## amorphous Sb₁₃Si₂₂Te₆₅
ML-DFT-HSE06 results
remark: a learned potential made the glass
predicted gap without tail states: 1.63 eV

## BaWO₄(112)/GeF₂(100)
ML-r²SCAN+rVV10 results
remark: this method failed a lab check
work of separation: 0.56 J/m²